# Neural-network predictions for known or invented materials

MgMnIr2 in P4/mmm, (112) surface
functional: ML-r2SCAN
work function φ: 4.44 eV

(0001)-oriented Sr2Fe2Sn3P3 surface in P-3m1
functional: ML-r2SCAN
work function φ: 4.63 eV

(10-14)-oriented ordered Mo2.5W0.5Os surface in R-3m
functional: ML-r2SCAN
work function φ: 4.26 eV

(2-1-11)-oriented FeIr2Pt6 surface in P-31m
functional: ML-r2SCAN
work function φ: 5.51 eV

(11-2)-oriented LaTa3FeGe29 surface in P21/m
functional: ML-r2SCAN
work function φ: 4.48 eV

(210)-oriented V6PtSi surface in Pm-3
functional: ML-r2SCAN
work function φ: 4.29 eV

(101)-oriented CoRh surface in P4/mmm
functional: ML-r2SCAN
work function φ: 4.95 eV

(31-1)-oriented ZrTiFe surface in C2/m
functional: ML-r2SCAN
work function φ: 3.88 eV

Sc2Sn3Al in R-3m, (01-15) surface
functional: ML-r2SCAN
work function φ: 4.07 eV

(110)-oriented SbAu2 surface in I4/mmm
functional: ML-r2SCAN+rVV10
work function φ: 4.75 eV

ZnRuGe3 in P-4c2, (112) surface
functional: ML-r2SCAN
work function φ: 4.53 eV

(112)-oriented V3C2B surface in Immm
functional: ML-r2SCAN
work function φ: 4.42 eV

(121)-oriented YGaCo surface in Imma
functional: ML-r2SCAN
work function φ: 3.48 eV

(010)-oriented CoNiGaAs surface in Pmn21
functional: ML-PBEsol
work function φ: 4.79 eV

LiYGe in P63mc, (11-20) surface
functional: ML-r2SCAN
work function φ: 3.21 eV

(10-11)-oriented Nd2GaTe surface in R-3m
functional: ML-r2SCAN
work function φ: 2.87 eV